Estimated by a model fitted to DFT

When R-3m KSmS2(10-14) on Pm-3m BaZrO3(100) is calculated with estimated r²SCAN+rVV10, the work per unit area to separate the interface into two free surfaces is 1.34 J/m².
When SrF2(111) on top of HfGeTe4(010) is calculated with estimated r²SCAN+rVV10, the work per unit area to separate the interface into two free surfaces is 0.17 J/m².